Output of a DFT surrogate for real and hypothetical materials

* HfGe2O6 [P-31m], (11-22) surface: ML-r2SCAN meta-GGA surface energy 1.48 J/m2
* Sb(0001) on V2O5(001): ML-r2SCAN+rVV10 (remark: this method failed a lab check) work of separation 0.41 J/m²
* Sr2YSe3 [P-3m1]: ML-r2SCAN+rVV10 shear modulus 36.9 GPa
* Sr2CuTeRu3Pt2 [R3m]: ML-r2SCAN meta-GGA bulk modulus 108 GPa
* Ni3Co2O6 [C2/m]: ML-GW (G₀W₀@r2SCAN) predicted band gap 2.03 eV
* NiAuSn2 [Pmmn]: ML-r2SCAN meta-GGA bulk modulus 106 GPa
* La7AsS5 [Cmcm]: ML-r2SCAN+rVV10 plasma frequency 2.38 eV
* NH4P(SCN)2 [C2/c]: ML-HSE06 hybrid DFT predicted band gap 4.13 eV
* Pr8Co4CN3 [Cmcm]: ML-r2SCAN meta-GGA bulk modulus 81 GPa
* 1L MoTe2/ZrTe2: ML-r2SCAN+rVV10 with HSE06 band edges (remark: this method failed a lab check) electron barrier 1.17 eV
* (La2O3)0.265(Y2O3)0.25(SiO2)0.485 glass: ML-r2SCAN meta-GGA (remark: a learned potential made the glass) formation energy -3.47 eV/atom
* hexagonal YSi2(11-20)/AlInP2(100) [zincblende (110)] Schottky contact: ML-r2SCAN+rVV10 with HSE06 band edges (remark: this method failed a lab check) electron barrier 1.04 eV
* RhScTe2S [Pnma]: ML-HSE06 hybrid DFT predicted band gap 0.69 eV
* YPd3(111)/BeO(11-20) Schottky contact: ML-r2SCAN+rVV10 with HSE06 band edges (remark: this method failed a lab check) electron barrier 4.90 eV
* Ca3Y3CrTe8 [R-3m]: ML-r2SCAN meta-GGA bulk modulus 42.6 GPa
* NaCaNiCrSi4O12 [C2]: ML-r2SCAN+U mean electron mass 13.8 m_e